| formula | theory | remark | hole barrier from the first layer into the second [eV] |
|---|---|---|---|
| Cd0.0625Mg0.9375S0.75Te0.25/GaAs0.8125Sb0.1875 interface grown on GaAs(001) | ML-HSE06 + SOC | this method failed a lab check | -1.41 |
| In0.5Ga0.5As/AlAs0.5Sb0.5 interface grown on GaAs0.75P0.25(001) | ML-HSE06 + SOC | this method failed a lab check | -0.05 |